Neural-network predictions for known or invented materials:

[ML-r²SCAN with HSE06 band edges] CaSc2S4 [Pnma], Cl on S's site, in the growth that favours it most (remark: further charges may be stable): formation energy with Fermi level in mid gap = -0.29 eV
[ML-DFT-r2SCAN] monoclinic Ba2Mg2Ga intermetallic [C2/c, No. 15]: plasma frequency = 2.00 eV
[ML-DFT-r2SCAN] tetragonal Y2HfN2Se2 [I4_1/acd, No. 142]: formation energy = -2.05 eV per atom
[ML-DFT-HSE06] monoclinic KCO2N5 [Cc, No. 9]: electronic permittivity = 2.43
[ML-DFT-r2SCAN] hexagonal tantalum oxide TaO [P-6m2, No. 187]: plasma frequency = 6.89 eV
[ML-r²SCAN+rVV10] monoclinic Ru2H5N4O3PZn [P2_1/c, No. 14]: mean electron effective mass = 3.4 electron masses
[ML-DFT-r2SCAN] cubic ErCeTl2 intermetallic [Fm-3m, No. 225] (remark: 4f levels left out): estimated band gap = 0.00 eV
[an ML model of a dielectric-dependent hybrid with spin–orbit coupling] Ba0.5Sr0.5ZrO3/Ba0.5Pb0.5Hf0.75Ge0.25O3 on SrZr0.25Sn0.75O3(001) (remark: this method failed a lab check): electron barrier from the first layer into the second = -0.31 eV
[ML-r²SCAN+rVV10 with HSE06 band edges] trigonal Ni2In3 (10-10) on top of orthorhombic Sc2Se3 (001) (remark: this method failed a lab check): electron barrier = 0.27 eV
[ML-DFT-r2SCAN] CaPb on amorphous Al2O3 (remark: a learned potential made the glass): unrelaxed work of separation = 1.85 J/m²
[ML-r²SCAN with HSE06 band edges] Hf5Si3 on a 6H-SiC (000-1) substrate (remark: this method failed a lab check): electron barrier = 0.83 eV
[ML-DFT-r2SCAN] amorphous silicon yttrium oxynitride (Si0.97Y0.03O0.441N1.029) (remark: a learned potential made the glass): static dielectric constant = 7.7
[ML-DFT-r2SCAN] RhAu4Ti5 [P4/mmm]: shear modulus = 58 GPa
[ML-DFT-r2SCAN] ScAu on a ZnS (001) substrate: interface energy = -0.80 J/m²
[ML-r²SCAN+U] (001) monoclinic aluminum hydride AlH3 surface [P2_1/m, No. 11]: ionization potential = 6.84 eV
[ML-HSE06 with spin–orbit coupling] Al0.75Ga0.25Sb/GaSb on AlSb(001) (remark: this method failed a lab check): electron barrier from the first layer into the second = -0.55 eV